{"compound": "SrScGeW8Au4", "space_group": "P6/mmm", "system": "(11-22) surface", "method": "ML-r2SCAN", "isotropic surface stress f (tensile positive) [N/m]": 1.82}
{"compound": "LaTe4Br5", "space_group": "P-1", "system": "(001) surface", "method": "ML-r2SCAN+rVV10", "isotropic surface stress f (tensile positive) [N/m]": 0.12}
{"compound": "Ni3P (010)", "space_group": "Pmmn", "method": "ML-r2SCAN", "isotropic surface stress f (tensile positive) [N/m]": 2.32}
{"compound": "BaCo2P2 (118)", "space_group": "I4/mmm", "method": "ML-r2SCAN", "isotropic surface stress f (tensile positive) [N/m]": 0.45}
{"compound": "Ca3Al2Si2 (013)", "space_group": "Immm", "method": "ML-r2SCAN", "isotropic surface stress f (tensile positive) [N/m]": 0.53}
{"compound": "V12Ga3Si (111)", "space_group": "Pmmm", "method": "ML-r2SCAN", "isotropic surface stress f (tensile positive) [N/m]": 1.34}
{"compound": "EuCo2B2 (001)", "space_group": "I4/mmm", "method": "ML-r2SCAN", "isotropic surface stress f (tensile positive) [N/m]": 0.64}
{"compound": "NiTe2 (210)", "space_group": "Pnnm", "method": "ML-r2SCAN", "isotropic surface stress f (tensile positive) [N/m]": 1.26}
{"compound": "ordered Zn0.75Cd0.25Se (100)", "space_group": "C2/m", "method": "ML-r2SCAN+rVV10", "isotropic surface stress f (tensile positive) [N/m]": 0.21}
{"compound": "TiIrSbO6 (110)", "space_group": "P4_2nm", "method": "ML-r2SCAN", "isotropic surface stress f (tensile positive) [N/m]": 0.85}
{"compound": "Pb2Se3 (101)", "space_group": "Pnma", "method": "ML-r2SCAN+rVV10", "isotropic surface stress f (tensile positive) [N/m]": 0.28}
{"compound": "La3InC (011)", "space_group": "Cmcm", "method": "ML-r2SCAN", "isotropic surface stress f (tensile positive) [N/m]": 0.73}
{"compound": "Sc(TeO3)F (10-1)", "space_group": "P-1", "method": "ML-r2SCAN", "isotropic surface stress f (tensile positive) [N/m]": 0.80}
{"compound": "Lu2S (001)", "space_group": "P4/nmm", "method": "ML-r2SCAN", "isotropic surface stress f (tensile positive) [N/m]": 1.38}
{"compound": "BaNi2P4 (211)", "space_group": "I4/mmm", "method": "ML-r2SCAN", "isotropic surface stress f (tensile positive) [N/m]": 0.18}
{"compound": "Y3Zn9Si2 (111)", "space_group": "Immm", "method": "ML-r2SCAN", "isotropic surface stress f (tensile positive) [N/m]": 1.06}
{"compound": "Ba5Hf2N6", "space_group": "P-1", "system": "(001) surface", "method": "ML-r2SCAN", "isotropic surface stress f (tensile positive) [N/m]": 0.61}
{"compound": "Ac3GeS2 (101)", "space_group": "Pmma", "method": "ML-r2SCAN", "isotropic surface stress f (tensile positive) [N/m]": 0.51}
{"compound": "W9H7BrCuS3O2", "space_group": "P-1", "system": "(111) surface", "method": "ML-r2SCAN+rVV10", "isotropic surface stress f (tensile positive) [N/m]": 0.59}
{"compound": "YAs", "space_group": "Fm-3m", "system": "(111) surface", "method": "ML-r2SCAN+rVV10", "isotropic surface stress f (tensile positive) [N/m]": -0.86}
{"compound": "Cr2B3 (010)", "space_group": "Cmcm", "method": "ML-r2SCAN", "isotropic surface stress f (tensile positive) [N/m]": 1.30}
{"compound": "CaZnGe (100)", "space_group": "P4/nmm", "method": "ML-r2SCAN", "isotropic surface stress f (tensile positive) [N/m]": 0.50}
{"compound": "RhGa (10-10)", "space_group": "P6_3/mmc", "method": "ML-r2SCAN", "isotropic surface stress f (tensile positive) [N/m]": 1.85}
{"compound": "NO (10-10)", "space_group": "P-62m", "method": "ML-r2SCAN", "isotropic surface stress f (tensile positive) [N/m]": 0.05}